# ML estimates for possibly hypothetical materials (not calculations)

According to ML-r2SCAN with HSE06 band edges, the interface between Y3Au2 and Si(110) (remark: this method failed a lab check) has a Schottky barrier to the conduction band of 0.4 eV.
At the ML-r2SCAN with HSE06 band edges level, TiIr on 6H-SiC(000-1) (remark: this method failed a lab check) shows a Schottky barrier to the conduction band of 1.0 eV.